These calculated values have been blurred a little, so none is exact.

In the approximate HSE06+SOC description of the In0.5Ga0.5P0.125Sb0.875/CdSe0.3125S0.6875 heterojunction grown on InAs(110), the valence-band offset (In0.5Ga0.5P0.125Sb0.875 minus CdS0.6875Se0.3125) is 1.68 eV.
The valence-band offset (Al0.5625Ga0.4375N minus Al0.1875Ga0.8125N) obtained with approximate HSE06+SOC for the Ga0.4375Al0.5625N/Ga0.8125Al0.1875N heterojunction grown on GaN(10−10) (remark: this method failed a lab check: barrier for holes) is -0.4 eV.
The short answer is that the approximate HSE06+SOC valence-band offset (Zn0.3125Mg0.6875S minus Ge) for the Mg0.6875Zn0.3125S/Ge heterojunction grown on GaAs(110) is about -2.96 eV.
Evaluating the valence-band offset (β-Al1.25Ga0.75O3 minus β-Al0.75Ga1.25O3) for the β-Ga0.75Al1.25O3/β-Ga1.25Al0.75O3 heterojunction grown on β-Al1.25Ga0.75O3(010) (remark: this method failed a lab check: barrier for holes) with approximate dielectric-dependent hybrid+SOC gives about -0.2 eV.
We report the approximate HSE06+SOC valence-band offset (In0.5625Ga0.4375P0.375Sb0.625 minus GaSb) for In0.5625Ga0.4375P0.375Sb0.625/GaSb on GaSb(001) as -0.4 eV.
If approximate dielectric-dependent hybrid+SOC is used for the LaY0.25Al0.75O3/SrSnO3 heterojunction grown on LaGa0.5In0.5O3(001), the resulting valence-band offset (LaAl0.75Y0.25O3 minus SrSnO3) is about 0.64 eV.
Applied to the Ga0.5625Al0.4375As/GaSb0.125As0.875 heterojunction grown on GaAs(001), approximate HSE06+SOC gives the valence-band offset (Al0.4375Ga0.5625As minus GaAs0.875Sb0.125) as -0.6 eV.
Question: For the β-Ga0.75Al1.25O3/β-Ga1.25Al0.75O3 heterojunction grown on β-Al0.75Ga1.25O3(010) (remark: this method failed a lab check: barrier for holes), what is the valence-band offset (β-Al1.25Ga0.75O3 minus β-Al0.75Ga1.25O3) in approximate dielectric-dependent hybrid+SOC? Answer: -0.2 eV.
With approximate HSE06+SOC, the valence-band offset (GaAs0.125Sb0.875 minus In0.0625Ga0.9375As0.3125Sb0.6875) for the GaSb0.875As0.125/In0.0625Ga0.9375As0.3125Sb0.6875 heterojunction grown on AlAs0.125Sb0.875(110) is 0.03 eV.
Approximate HSE06+SOC predicts the valence-band offset (AlAs0.5625Sb0.4375 minus In0.6875Al0.3125As) for the AlSb0.4375As0.5625/Al0.3125In0.6875As heterojunction grown on InP(001) to be 0.0 eV.
The predicted valence-band offset (Al0.1875Ga0.8125As0.0625Sb0.9375 minus Al0.5625Ga0.4375Sb) for the Al0.1875Ga0.8125As0.0625Sb0.9375/Ga0.4375Al0.5625Sb heterojunction grown on InAs(110), using approximate HSE06+SOC, is about -0.1 eV.
Property: valence-band offset (Si0.0625Ge0.875Sn0.0625 minus Si0.75Ge0.25); system: the Si0.0625Ge0.875Sn0.0625/Ge0.25Si0.75 heterojunction grown on Si0.75Ge0.25(001); approximate HSE06+SOC value: about 0.72 eV.
In the approximate HSE06+SOC description of the Ga0.5In0.5Sb/In0.375Al0.4375Ga0.1875Sb heterojunction grown on In0.8125Ga0.1875Sb(001) (remark: a layer has next to no gap), the valence-band offset (In0.5Ga0.5Sb minus In0.375Al0.4375Ga0.1875Sb) is about 0.1 eV.
Evaluating the valence-band offset (Ge minus Zn0.1875Mg0.8125S0.9375Te0.0625) for Ge/Zn0.1875Mg0.8125S0.9375Te0.0625 on GaAs(110) with approximate HSE06+SOC gives about 2.4 eV.
Here the valence-band offset (Si0.28125Ge0.71875 minus Si0.125Ge0.875) for the Ge0.71875Si0.28125/Ge0.875Si0.125 heterojunction grown on Si(001) is given by approximate HSE06+SOC as -0.31 eV.
In this work, the valence-band offset (Al0.0625Ga0.9375As0.1875P0.625Sb0.1875 minus Ge0.875Sn0.125) for Al0.0625Ga0.9375As0.1875P0.625Sb0.1875/Ge0.875Sn0.125 on GaAs(110) at the approximate HSE06+SOC level is -0.77 eV.
With approximate HSE06+SOC, the valence-band offset (In0.875Ga0.125As minus In0.125Al0.5625Ga0.3125Sb) for the Ga0.125In0.875As/In0.125Al0.5625Ga0.3125Sb heterojunction grown on AlSb(001) is about -0.1 eV.
